Estimates for ideal, clean interfaces

ML-estimated r²SCAN+rVV10 run on P63/mmc Pt2B(0001) on P63/mmc Er(0001) finished: work of separation = 4.59 J/m²
ML-estimated r²SCAN+rVV10 run on Fm-3m NaCl(100) on P4/nmm AgLaOS(102) finished: work of separation = 0.69 J/m²
ML-estimated r²SCAN+rVV10 run on Sr-terminated SrMoO3(001)/Os(0001) interface (remark: this method has passed no lab check, and failed one on pairs that react) finished: work of separation = 1.44 J/m²
ML-estimated r²SCAN+rVV10 run on orthorhombic V3B4(001)/tetragonal BaHCl(001) (remark: this method failed a lab check: work of separation) finished: work of separation = 0.69 J/m²
ML-estimated r²SCAN+rVV10 run on rhombohedral AlF3(01-12)/cubic NaH(100) finished: work of separation = 0.38 J/m²
ML-estimated r²SCAN+rVV10 run on Pa-3 PdAs2(100) on Pm-3m BaZrO3(110) (remark: this method failed a lab check: work of separation) finished: work of separation = 0.94 J/m²
ML-estimated r²SCAN+rVV10 run on cubic NbRh3(100)/cubic CsF(100) (remark: this method failed a lab check: work of separation) finished: work of separation = 0.58 J/m²
ML-estimated r²SCAN+rVV10 run on cubic YB12(111)/hexagonal ScB2(10-11) finished: work of separation = 4.51 J/m²
ML-estimated r²SCAN+rVV10 run on cubic LaPb3(110)/cubic FeNi3(110) finished: work of separation = 2.64 J/m²
ML-estimated r²SCAN+rVV10 run on orthorhombic Ni3B(001)/tetragonal Zr3GeO8(001) (remark: this method failed a lab check: work of separation) finished: work of separation = 1.67 J/m²
ML-estimated r²SCAN+rVV10 run on orthorhombic AgCuS(001)/cubic ThO2(111) finished: work of separation = 0.94 J/m²
ML-estimated r²SCAN+rVV10 run on orthorhombic PdSi(101)/tetragonal AgYTe2(101) (remark: this method failed a lab check: work of separation) finished: work of separation = 1.35 J/m²
ML-estimated r²SCAN+rVV10 run on orthorhombic Co2Si(101)/orthorhombic ZrGe2(021) finished: work of separation = 3.58 J/m²
ML-estimated r²SCAN+rVV10 run on tetragonal Bi2O2Se(103)/rhombohedral Bi2Te3(0001) finished: work of separation = 0.36 J/m²
ML-estimated r²SCAN+rVV10 run on hexagonal Sc5Si3(10-10)/orthorhombic Ir2Si(100) finished: work of separation = 5.11 J/m²
ML-estimated r²SCAN+rVV10 run on trigonal HfTe2(0001)/rhombohedral Th3N4(0001) (remark: this method failed a lab check: work of separation) finished: work of separation = 0.63 J/m²
ML-estimated r²SCAN+rVV10 run on P213 PtAl(111) on P3221 CaIr2P2(0001) (remark: this method failed a lab check: work of separation) finished: work of separation = 2.89 J/m²
ML-estimated r²SCAN+rVV10 run on orthorhombic Si2N2O(100)/monoclinic As2Te3(100) finished: work of separation = 0.95 J/m²
ML-estimated r²SCAN+rVV10 run on cubic Ca2Ta2O7(100)/cubic CaO(100) finished: work of separation = 0.7 J/m²
ML-estimated r²SCAN+rVV10 run on cubic FeCo(110)/orthorhombic BaPd(010) finished: work of separation = 1.53 J/m²
ML-estimated r²SCAN+rVV10 run on hexagonal MnSb(10-10)/tetragonal Pr2O2Te(101) (remark: this method failed a lab check: work of separation) finished: work of separation = 0.61 J/m²
ML-estimated r²SCAN+rVV10 run on tetragonal CaZnF4(001)/cubic MgSc2S4(100) finished: work of separation = 1.27 J/m²
ML-estimated r²SCAN+rVV10 run on tetragonal Ba2PbO4(110)/rhombohedral ZnSnF6(01-12) finished: work of separation = 0.98 J/m²
ML-estimated r²SCAN+rVV10 run on Fm-3m Au(111) on Fm-3m TbAs(100) finished: work of separation = 1.57 J/m²